Machine-learning estimates for materials that may not exist (not calculations)

1. PdZn on AlN(0001): ML-r2SCAN interface energy 2.14 J/m²